Neural-network predictions.

[ML-r2SCAN] Ge3Re3Tc6U4Y2 (space group P6_3/mmc): G-modulus = 58 GPa
[ML-r2SCAN] CaIrZn2(010) surface (space group Cmcm): work function = 2.56 eV
[ML-r²SCAN+rVV10] Cu3PSe2S2 (space group Fmm2), at 300 K: kL (no isotope scattering) = 3.20 W/m·K
[ML-HSE06 with spin–orbit coupling] InxAl1−xP (x = 0.0625)–AlxGa1−xP (x = 0.25) heterointerface, (001) orientation, at the in-plane lattice constant of GaAs (remark: this method failed a lab check): valence band step from Al0.25Ga0.75P to In0.0625Al0.9375P = -0.43 eV